Estimated by a model fitted to DFT

tetragonal ZrO2, migration of the Mn interstitial, charge state +4 | ML-estimated HSE06 | migration barrier 2.27 eV